Estimates for ideal, clean interfaces

[surrogate r2SCAN+rVV10] tetragonal Hf2Ge(112)/tetragonal YSi2(103): work of separation = 2.7 J/m²
[surrogate r2SCAN+rVV10] CsCl-type TbZn(110)/monoclinic CoGe(110): work of separation = 3 J/m²
[surrogate r2SCAN+rVV10] tetragonal Ir3Si(001)/zinc-blende ZnTe(110) (remark: this method failed a lab check: work of separation): work of separation = 1.9 J/m²
[surrogate r2SCAN+rVV10] CoAl(110)/YSi(111) (remark: this method has passed no lab check, and failed one on pairs that react): work of separation = 2.7 J/m²
[surrogate r2SCAN+rVV10] P-3m1 Co2AlSi2(0001) on Pm-3m LaB6(111): work of separation = 1.9 J/m²
[surrogate r2SCAN+rVV10] Pnnm CrB4(100) on P-4m2 AlGaAs2(100) [zincblende (110)] (remark: this method failed a lab check: work of separation): work of separation = 2.3 J/m²
[surrogate r2SCAN+rVV10] monoclinic NbAs2(001)/hexagonal MoSe2(0001) (remark: this method failed a lab check: work of separation): work of separation = 0.9 J/m²
[surrogate r2SCAN+rVV10] rhombohedral NiS(11-20)/monoclinic Ni5Ge3(110): work of separation = 2.1 J/m²
[surrogate r2SCAN+rVV10] hexagonal Ti5Si3(10-11)/cubic LaZn(110): work of separation = 2.6 J/m²
[surrogate r2SCAN+rVV10] half-Heusler YNiSb(100)/tetragonal Ga2AsP(001) [zincblende (100)]: work of separation = 1.7 J/m²
[surrogate r2SCAN+rVV10] Ir(111) on Si3N4(10−10) (α-silicon nitride structure) (remark: this method failed its lab check): work of separation = 2.6 J/m²
[surrogate r2SCAN+rVV10] F-43m InSb(110) on F-43m TbNiSb(110): work of separation = 1.6 J/m²